Surrogate-model predictions

[estimated r2SCAN+rVV10] PdHg(101)/Ti2N(110) interface: work of interfacial separation = 3.33 J m-2
[estimated r2SCAN+rVV10] V3Sb(110)/Ga(111) interface: work of interfacial separation = 4.67 J m-2
[estimated r2SCAN+rVV10] Be(0001)/Ti-terminated Ti5Si3(10−11) (remark: this method has passed no lab check, and failed one on pairs that react): work of separation (WoS) = 3.01 J m-2
[estimated r2SCAN+rVV10] Ce(111)/Ta2O5(110) (remark: this method failed a lab check: a work of adhesion's change between two substrates): work of separation (WoS) = 2.37 J m-2
[estimated r2SCAN+rVV10] W5Si3(110)/Zr(10-10) interface: work of interfacial separation = 4.39 J m-2
[estimated r2SCAN+rVV10] Fm-3m YP(100) on P41212 TeO2(100) (remark: this method failed a lab check: work of separation): work of interfacial separation = 0.9 J m-2
[estimated r2SCAN+rVV10] Ni2Ge(100)/Co2MnSi(111) interface: work of interfacial separation = 4.31 J m-2
[estimated r2SCAN+rVV10] P-62m TaN(10-11) on Pm-3m ScPt(110): work of interfacial separation = 2.97 J m-2
[estimated r2SCAN+rVV10] FePt(001)/CaGa4O7(110) interface (remark: this method failed a lab check: work of separation): work of interfacial separation = 2.03 J m-2
[estimated r2SCAN+rVV10] NbP(103)/ZrPtGe(001) interface: work of interfacial separation = 2.84 J m-2
[estimated r2SCAN+rVV10] ZrSiS(001)/Co2MnSi(211) interface: work of interfacial separation = 1.52 J m-2
[estimated r2SCAN+rVV10] Bi4Se3(0001)/Ta3N5(001) interface (remark: this method failed a lab check: work of separation): work of interfacial separation = 0.68 J m-2
[estimated r2SCAN+rVV10] LuS(100)/Ag(110) interface: work of interfacial separation = 1.41 J m-2
[estimated r2SCAN+rVV10] AlF3(11-20)/AlAs(110) interface: work of interfacial separation = 0.79 J m-2
[estimated r2SCAN+rVV10] Hf(0001)/ScB2(11-20) interface: work of interfacial separation = 4.41 J m-2
[estimated r2SCAN+rVV10] Cmcm CrB(111) on Fm-3m Pb(100): work of interfacial separation = 1.72 J m-2